Hf3Zr4NbN8 (R-3m) by ML-r2SCAN => bare Drude plasma energy 6.87 eV
cubic Ba1 In4 Ir7 Ta3 (F$\bar{4}$3m, cubic) by ML-r2SCAN => bare Drude plasma energy 1.85 eV
Zn4Pd13Au11 (Amm2) by ML-r2SCAN => bare Drude plasma energy 5.36 eV
tetragonal Ga1 Mg2 Pt1 Sr1 (I4mm, tetragonal) by ML-r2SCAN => bare Drude plasma energy 5.44 eV
rhombohedral Al1 Ca4 Cu1 Si8 Zn6 (R3m, rhombohedral) by ML-r2SCAN => bare Drude plasma energy 3.88 eV
cubic As12 Sr1 Zn4 (Im$\bar{3}$, cubic) by ML-r²SCAN+rVV10 => bare Drude plasma energy 2.07 eV
monoclinic Hf2 In3 Rh2 (C2/m, monoclinic) by ML-r2SCAN => bare Drude plasma energy 3.61 eV
Ti2InSb (P3121) by ML-r2SCAN => bare Drude plasma energy 1.79 eV
tetragonal La4 Ru1 Zn1 (P$\bar{4}$m2, tetragonal) by ML-r2SCAN => bare Drude plasma energy 2.20 eV
tetragonal Ba2 Rh1 Sn8 (P4/mmm, tetragonal) by ML-r2SCAN => bare Drude plasma energy 3.02 eV
monoclinic Nb5 Ni6 Sn6 (Cm, monoclinic) by ML-r2SCAN => bare Drude plasma energy 1.59 eV
cubic Ag2 Mn1 Ru1 (Fm$\bar{3}$m, cubic) by ML-r2SCAN => bare Drude plasma energy 4.32 eV
hexagonal Sn1 Tb1 Zr1 (P6$_3$/mmc, hexagonal) by ML-r2SCAN => bare Drude plasma energy 3.32 eV
orthorhombic Ca3 Ge4 Zn4 (Immm, orthorhombic) by ML-r2SCAN => bare Drude plasma energy 2.90 eV
Sc3Pd2 (P4/mmm) by ML-r2SCAN => bare Drude plasma energy 4.27 eV
monoclinic Au4 Ba2 Sr3 (C2/m, monoclinic) by ML-r2SCAN => bare Drude plasma energy 2.73 eV
Al8Zn24PdPt7 (Cmmm) by ML-r2SCAN => bare Drude plasma energy 4.91 eV
orthorhombic Ba1 Bi2 Pd12 S3 Sn2 (Immm, orthorhombic) by ML-r2SCAN => bare Drude plasma energy 2.98 eV
tetragonal C1 Hf2 Sn2 Y2 (I4/mmm, tetragonal) by ML-r2SCAN => bare Drude plasma energy 2.61 eV
AgCuIn6 (Cmmm) by ML-r2SCAN => bare Drude plasma energy 7.97 eV
orthorhombic Al3 In1 La2 Zn4 (P2$_1$2$_1$2$_1$, orthorhombic) by ML-r2SCAN => bare Drude plasma energy 4.05 eV
monoclinic In3 Mg2 O1 (Cm, monoclinic) by ML-r2SCAN => bare Drude plasma energy 5.64 eV
Sc6YRh5 (Immm) by ML-r2SCAN => bare Drude plasma energy 3.23 eV
tetragonal Cu4 La6 Ni9 V3 Y2 (I$\bar{4}$m2, tetragonal) by ML-r2SCAN => bare Drude plasma energy 2.23 eV
hexagonal Ga1 N2 Si1 V4 (P$\bar{6}$m2, hexagonal) by ML-r2SCAN => bare Drude plasma energy 3.30 eV
cubic Al1 Co1 Ru1 Si1 (F$\bar{4}$3m, cubic) by ML-r2SCAN => bare Drude plasma energy 4.17 eV
trigonal Ba1 Ca2 Si2 Sr1 (P$\bar{3}$m1, trigonal) by ML-r2SCAN => bare Drude plasma energy 1.24 eV
Au6Zn5P (P2/m) by ML-r2SCAN => bare Drude plasma energy 5.76 eV
rhombohedral Au1 Ba1 Nb2 Zn1 (R$\bar{3}$m, rhombohedral) by ML-r2SCAN => bare Drude plasma energy 3.42 eV
tetragonal Cu6 La1 Li4 Mg2 Y3 (P4$_2$/mmc, tetragonal) by ML-r2SCAN => bare Drude plasma energy 3.52 eV
cubic Mg6 Rh1 Se2 Zn1 (Fm$\bar{3}$m, cubic) by ML-r2SCAN => bare Drude plasma energy 3.58 eV
orthorhombic In1 Ir1 Pt1 Sc1 Zn1 (Cmcm, orthorhombic) by ML-r2SCAN => bare Drude plasma energy 4.60 eV